{"compound": "Al0.125Ga0.875P/AlAs0.0625P0.9375 on AlAs0.3125P0.6875(001)", "method": "ML-HSE06 + SOC", "remark": "this method failed a lab check", "electron barrier from the first layer into the second [eV]": -0.40}
{"compound": "junction between ZnSe and HgxMg1−xS (x = 0.0625), coherently strained to (110)-oriented GaAs0.75Sb0.25", "method": "ML-HSE06 + SOC", "remark": "this method failed a lab check", "electron barrier from the first layer into the second [eV]": 0.28}
{"compound": "In0.3125Al0.375Ga0.3125As0.25Sb0.75/Zn0.4375Cd0.5625S on GaAs(110)", "method": "ML-HSE06 + SOC", "remark": "this method failed a lab check", "electron barrier from the first layer into the second [eV]": -0.16}
{"compound": "junction between In0.1875Ga0.8125As0.6875Sb0.3125 and GaAs1−xPx (x = 0.4375), coherently strained to (001)-oriented InAs0.6875P0.3125", "method": "ML-HSE06 + SOC", "remark": "this method failed a lab check", "electron barrier from the first layer into the second [eV]": 0.16}
{"compound": "junction between InxGa1−xAs (x = 0.125) and In0.1875Al0.8125As0.875Sb0.125, coherently strained to (001)-oriented AlAs", "method": "ML-HSE06 + SOC", "remark": "this method failed a lab check", "electron barrier from the first layer into the second [eV]": 0.29}
{"compound": "junction between AlxGa1−xSb (x = 0.75) and GaSb, coherently strained to (001)-oriented InP", "method": "ML-HSE06 + SOC", "remark": "this method failed a lab check", "electron barrier from the first layer into the second [eV]": 0.03}
{"compound": "Si0.75Ge0.125Sn0.125/Al0.875Ga0.125As on Si(001)", "method": "ML-HSE06 + SOC", "remark": "this method failed a lab check", "electron barrier from the first layer into the second [eV]": 0.21}
{"compound": "junction between InxGa1−xAs (x = 0.875) and Si1−xGex (x = 0.875), coherently strained to (001)-oriented GaAs", "method": "ML-HSE06 + SOC", "remark": "this method failed a lab check", "electron barrier from the first layer into the second [eV]": 0.56}
{"compound": "junction between Ge1−xSnx (x = 0.125) and Si1−xGex (x = 0.1875), coherently strained to (001)-oriented Ge", "method": "ML-HSE06 + SOC", "remark": "this method failed a lab check", "electron barrier from the first layer into the second [eV]": -0.56}
{"compound": "junction between Si1−xGex (x = 0.625) and Si1−xGex (x = 0.8125), coherently strained to (110)-oriented Si0.75Ge0.25", "method": "ML-HSE06 + SOC", "remark": "this method failed a lab check", "electron barrier from the first layer into the second [eV]": 0.02}
{"compound": "junction between InAs1−xPx (x = 0.625) and MgS1−xSex (x = 0.9375), coherently strained to (001)-oriented InP", "method": "ML-HSE06 + SOC", "remark": "this method failed a lab check", "electron barrier from the first layer into the second [eV]": 0.95}
{"compound": "In0.0625Ga0.9375As/Si0.46875Ge0.4375Sn0.09375 on Si0.40625Ge0.59375(001)", "method": "ML-HSE06 + SOC", "remark": "this method failed a lab check", "electron barrier from the first layer into the second [eV]": -0.03}